Estimates, from a fitted model

# ML-estimated band gap energy [eV]; ML-estimated total thermal conductivity [W m⁻¹ K⁻¹]
Bi₁.₇₅Sb₀.₂₅Te₁.₁Se₁.₉ (R3̄m, rhombohedral) 0.25, 0.80
InSb2Se4Cl 1.37, 0.68
Fe₄TeCl₆ 3.08, 1.30
KTaSe2O7 4.52, 1.66
Tl₆SeF₄ 2.05, 0.56
BaTm₆Ge₇S₂₄ 2.67, 1.16
Y3AlS6 3.09, 1.88
Cd₀.₁₅Ge₀.₈₅O₂ 4.43, 5.7
Li2Ga2SnS6 3.13, 2.45
EuBiO₃ 2.55, 2.74
Mn₂.₇₅Fe₀.₂₅O₄ 1.98, 4.24
YAgZrS₃.₈₄Se₀.₁₆ 1.77, 1.24
Li13Ta4N10Cl3 3.07, 2.64
Eu₂CuGe₂Se₆O 1.59, 0.95
Hg0.92Sn0.08BrCl 3.22, 0.384
MgCe₂S₄ 2.35, 1.54